Calculated results with some random noise added

| Formula | Symmetry | Case | Theory | Remark | Result |
|---|---|---|---|---|---|
| α-quartz SiO2 | - | first-neighbour pair formed by an extra K atom between lattice sites and one Sn atom in place of a host Si atom | approximate HSE06 | - | reaction energy gain for Sn_Si(0) + K_i(+1) → Sn_Si–K_i(+1) 0.14 eV |
| bixbyite In2O3 | Ia-3 | nearest-neighbour configuration of N occupying one O site and the V_O defect | approximate HSE06 | the host may rearrange around N_O–v_O(+6); N_O–v_O(+6) may not be converged; the host may rearrange around N_O–v_O(+4) | position of the +6/+4 level above the VBM 0.43 eV |